{"formula": "Y6TaBi2", "sg": "P-62m", "case": "(11-21) slab", "xc": "ML-r2SCAN", "work function φ [eV]": 3.18}
{"formula": "amorphous lanthanum silicon oxynitride (La0.54Si0.46O1.073N0.438)", "xc": "ML-r2SCAN", "remark": "a learned potential made the glass", "ΔEf [eV atom⁻¹]": -2.80}
{"formula": "Y3Hf2In3Bi8", "sg": "I4mm", "xc": "ML-HSEsol", "remark": "without LO-TO splitting", "highest-frequency Γ mode without LO–TO splitting [cm^-1]": 180}
{"formula": "nickel(001) coating on titanium nitride (110)", "xc": "ML-r2SCAN+rVV10", "remark": "this method failed a lab check", "work of separation (WoS) [J m⁻²]": 3.73}
{"formula": "cryolite-type Na3ScF6", "case": "S_F center", "xc": "ML-r2SCAN with HSE06 band edges", "remark": "further charges may be stable", "E(1+/0) - E_VBM [eV]": 4.03}
{"formula": "NiAu2F8", "sg": "P21/c", "case": "vanadium replacing nickel", "xc": "ML-DD-RSH-CAM", "remark": "further charges may be stable", "E(0/1−) - E_VBM [eV]": 5.53}
{"formula": "a-AlPO4 deposited on SiGe3", "xc": "ML-r2SCAN with hybrid band edges", "remark": "a learned potential made the glass; this method failed a lab check", "conduction band offset (AlPO4 relative to SiGe3) [eV]": 3.93}
{"formula": "YHf2N3", "sg": "I4/mmm", "case": "V_N× center, at the N-rich extreme", "xc": "ML-r2SCAN", "E_f [eV]": 3.79}
{"formula": "NbRuSb(110) on InGaP2(100) [zincblende (110)], fit 3", "xc": "ML-r2SCAN+rVV10 with HSE06 band edges", "VBO (NbRuSb relative to InGaP2) [eV]": 0.51}
{"formula": "Zr3Ge", "sg": "Pm-3m", "xc": "ML-r2SCAN", "estimated Eg [eV]": 0.00}
{"formula": "thorium monotelluride (111)/strontium dialuminate (100)", "xc": "ML-r2SCAN+rVV10 with HSE06 band edges", "remark": "this method failed a lab check", "Schottky barrier height for electrons [eV]": 0.67}
{"formula": "Ba2RhO4", "sg": "I41/acd", "xc": "ML-r2SCAN", "ħω_p [eV]": 2.27}
{"formula": "Fe5Co4Si", "sg": "Cmmm", "xc": "ML-r2SCAN", "estimated Eg [eV]": 0.00}
{"formula": "TlIn4S5Br", "sg": "Pmn21", "xc": "ML-r2SCAN+rVV10", "formation energy [eV atom⁻¹]": -0.77}
{"formula": "Pb2Mg(BO3)2", "sg": "C2/m", "case": "(101) slab, from the bulk band edges", "xc": "ML-HSE06", "ionisation energy [eV]": 6.32}
{"formula": "Ga7BiO12", "sg": "P222", "xc": "ML-r2SCAN+U and HSE06", "optical dielectric constant": 4.06}
{"formula": "Sb", "sg": "R-3m", "case": "Zn at infinite dilution", "xc": "ML-r2SCAN+rVV10", "enthalpy of solution from the pure element [eV]": 0.57}
{"formula": "In0.1875Ga0.8125As0.6875Sb0.3125/Al0.3125Ga0.6875Sb, (001) orientation, at the in-plane lattice constant of In0.77Ga0.23As", "xc": "ML-HSE06 + SOC", "remark": "this method failed a lab check", "VBO (In0.1875Ga0.8125As0.6875Sb0.3125 relative to Al0.3125Ga0.6875Sb) [eV]": -0.23}
{"formula": "I4/mmm Sr4As2O(101) on Fd-3m Ge(111)", "xc": "ML-r2SCAN+rVV10 with HSE06 band edges", "VBO (Sr4As2O relative to Ge) [eV]": -0.89}
{"formula": "iron(110) coating on yttrium orthoaluminate (100)", "xc": "ML-r2SCAN+rVV10 with HSE06 band edges", "Schottky barrier height for electrons [eV]": 3.04}
{"formula": "a-SiO2/(Th,Y)Ox/a-HfO2 (Th:Y = 75:25 in the interlayer)", "xc": "ML-r2SCAN", "remark": "a learned potential made the glass; this method failed a lab check; the HfO2 is largely crystalline", "shift in threshold voltage [V]": -0.381}
{"formula": "CoAuSe2", "sg": "R-3m", "case": "(01-15) slab", "xc": "ML-r2SCAN", "γ_surf [J m⁻²]": 0.64}
{"formula": "TaNbSb3As3", "sg": "I4/mmm", "xc": "ML-r2SCAN, quasi-harmonic to first order", "r²SCAN orientation-averaged coefficient of linear thermal expansion at 300 K [ppm/°C]": 9.4}
{"formula": "calcium hydride (100)/lanthanum disilicate (011) stack", "xc": "ML-r2SCAN+rVV10", "remark": "this method failed a lab check", "work of interfacial separation [J m⁻²]": 0.95}